Formula  Symmetry  Theory  Cohesive energy of the solid [eV per atom]
Ba3Pb4Zr2O7S4  P42/m, #84  ML-DFT-r2SCAN  5.3